ML-r²SCAN predicts that Li4LaTi8Al2Ni30W2 (space group #65) has an interband ε2 (1.5 eV) of 42.
ML-r²SCAN+rVV10 shifted to the HSE06 gap gives BOS (space group #1) a predicted onset above band gap of 0.67 eV.
ML-r²SCAN+rVV10 predicts that HfNCl (hafnium chloronitride) (space group #166) has a hole mass (in the ab plane) of 1.1 m_e.
ML-r²SCAN gives Pd6AgZn (space group #143) a lowest plasmon of 12 eV.